A fitted model's guesses for possibly hypothetical materials (not first-principles results)

amorphous Sn81Nb19 oxide / ML-r2SCAN with HSE06's shift (remark: a learned potential made the glass; this method failed a lab check) / predicted optical band gap Eg from the Tauc plot 3.0 eV
CON2S2(010) slab (P212121, orthorhombic) / ML-r2SCAN+rVV10 / γ_surf 0.1 J m-2
NiIn8ZnSc10Mg4(11-1) slab (P-1, triclinic) / ML-DFT-r2SCAN / γ_surf 1.1 J m-2
Rb3Ca2USe6 (C2/m) / ML-r2SCAN+rVV10 / electron effective mass 7 m_e
TiTeO5 (C2/c), (111) surface / ML-DFT-r2SCAN / γ_surf 0.9 J m-2
Mg2ZrPt3 (P4/mmm) / ML-DFT-r2SCAN / bulk modulus K 142 GPa
Pd12V8YYb2O32 (P63mc, hexagonal), neutral O vacancy defect, O-rich limit / ML-DFT-r2SCAN / formation enthalpy 2.5 eV
La3AsTe6(110) slab (Cmc21, orthorhombic), from the bulk band edges / ML-DFT-r2SCAN / ionization energy 5.1 eV
MgCu2GeSe4(211) slab (I-4, tetragonal) / ML-DFT-r2SCAN / γ_surf 0.5 J m-2
face-centered cubic rhenium, dilute Te solute / ML-DFT-r2SCAN / solution energy relative to the elemental solute 2.5 eV
a-Te27Se73 (at.%) / ML-r2SCAN+rVV10 (remark: a learned potential made the glass) / dens. 4.7 g/cc
Ba2Al2O5 (P4/mmm) / ML-GW (G0W0@r2SCAN) / predicted electronic band gap 3.7 eV